A machine-learned model estimated all of the following values to approximate the stated functional; they are not calculations or measurements. Some random noise has been added.

We report the estimated HSE06 pair dissociation energy (energy needed to split the neutral pair into isolated neutral defects) for La at a site normally held by Si with substitutional Ta on the Si site as its nearest neighbour in Si as about 4.1 eV.
Next is Zn at a site normally held by Si as a nearest neighbour of Cr substituting for Si in SiGe, ordered as zinc blende (the real alloy is random), where estimated HSE06 puts the pair stabilization energy (energy saved by combining two neutral defects into a neutral complex) at 0.30 eV.
The value we adopt for the estimated HSE06 neutral complex binding energy of a single Ni atom replacing Ge in the first coordination shell of an extra Ru atom between lattice sites in SiGe, ordered as zinc blende (the real alloy is random) is 1.6 eV.
Q: What is the estimated HSE06 interstitial binding energy (relative to the existing neutral cluster and a distant neutral interstitial, positive if bound) for the complex formed when H at an interstitial site joins the vacancy-dopant cluster Zn4V in Ge (Fd-3m)? A: about 2.2 eV.
The overall cluster binding energy (all species neutral, positive when more stable than the fully separated parts) for a vacant site bordered by one N and three P in substitutional positions in germanium, according to estimated HSE06, is 6.4 eV.
At the estimated HSE06 level, the neutral-pair binding energy (positive when the pair is more stable than its separate neutral parts) for substitutional Cr on the Si site paired with an extra C atom between lattice sites at nearest-neighbour distance in silicon is 2.4 eV.
Q: What is the estimated HSE06 association energy (energy released on pairing, with all species neutral) for the first-neighbour pair formed by substitutional Ta on the Si site and one Ni atom in place of a host Ge atom in SiGe (F-43m)? A: about 1.8 eV.
In the case of a vacancy decorated with three P and one Te on adjacent substitutional sites in Ge (remark: all defects neutral), the cumulative binding energy from estimated HSE06 is about 7.0 eV.
We consider Ga substituting for Ge as a nearest neighbour of Cr at an interstitial site in Ge (Fd-3m), for which the estimated HSE06 pair dissociation energy (energy needed to split the neutral pair into isolated neutral defects) is 1.2 eV.
The short answer is that the estimated HSE06 binding energy of the added interstitial for interstitial vanadium bound to a cluster of two Se substituted next to a vacancy in Si (remark: all defects neutral) is about 1.9 eV.
Turning to the first-neighbour pair formed by Hf occupying one Si site and P on a host lattice site in silicon, the estimated HSE06 neutral-pair binding energy amounts to about 1.20 eV.
The value we adopt for the estimated HSE06 total association energy (energy released when the vacancy and all dopants come together, all species neutral) of a single Mg3BeV defect in Ge is 3.5 eV.
Note on silicon containing an interstitial Ru atom attached to a cluster of three Ga substituted next to a vacancy (remark: all defects neutral): interstitial trapping energy with estimated HSE06 is about 2.54 eV.
The estimated HSE06 functional places the interstitial trapping energy for a vacant site bordered by three Be in substitutional positions in Si with one Ru atom in an interstitial position attached (remark: all defects neutral) at 2.44 eV.
This section concerns interstitial Nb and Ta at an interstitial site on neighbouring sites in Ge, whose binding energy (neutral pair relative to its separate neutral parts, positive if bound) in estimated HSE06 is 1.5 eV.
The estimated HSE06 data give the complex binding energy (sum of the two neutral formation energies minus that of the neutral pair) for the Ta_Ge substitutional defect immediately neighbouring the As_Ge substitutional defect in SiGe, ordered as zinc blende (the real alloy is random) as about 0.6 eV.
The estimated HSE06 prediction for the pair binding energy (energy of the isolated neutral defects minus that of the neutral pair) of a pair of adjacent defects in Ge comprising Ru at an interstitial site and an extra Mn atom between lattice sites is 1.3 eV.
We report the estimated HSE06 total binding energy for the vacancy-dopant cluster AlSV in Si (Fd-3m) (remark: all defects neutral) as 4.65 eV.
